scandium arsenide (100) (Fm-3m) covered by Cr3C(011) (Pnma) by ML-r2SCAN+rVV10 -> contact potential 0.16 eV
HoMg(111) (Pm-3m) covered by Hf3Si2(100) (P4/mbm) by ML-r2SCAN+rVV10 -> contact potential 0.57 eV
yttrium monosilicide (010) (Cmcm) covered by thorium mononitride (111) (Fm-3m) by ML-r2SCAN+rVV10 -> contact potential 1.52 eV
P42/mnm TaO2(100) on R-3m LiPb(11-20) by ML-r2SCAN+rVV10 -> contact potential 0.92 eV
LaCuO3(01-12) (R-3c) covered by SrPd2(111) (Fd-3m) by ML-r2SCAN+rVV10 -> contact potential -3.22 eV
NdZn(110) (Pm-3m) covered by titanium diboride (10-12) (P6/mmm) by ML-r2SCAN+rVV10 -> contact potential 0.86 eV
hafnium carbide (100) (Fm-3m) covered by SrAg5(11-21) (P6/mmm) by ML-r2SCAN+rVV10 -> contact potential -0.53 eV
Pm-3m ZrRu(110) on P213 CoSi(100) by ML-r2SCAN+rVV10 -> contact potential -0.29 eV
TiRu(100) (Pm-3m) covered by VRh3(100) (Pm-3m), coincidence cell 2 by ML-r2SCAN+rVV10 -> contact potential 0.87 eV
titanium disilicide (001) (Cmcm) covered by gold(111) (Fm-3m), coincidence cell 2 by ML-r2SCAN+rVV10 -> contact potential 0.78 eV
Co2MnSi(110) (Fm-3m) covered by SrNbO3(010) (Pnma) by ML-r2SCAN+rVV10 -> contact potential -2.65 eV
P6/mmm YSi2(10-11) on P63mc MoN(10-11), fit 3 by ML-r2SCAN+rVV10 -> contact potential 0.21 eV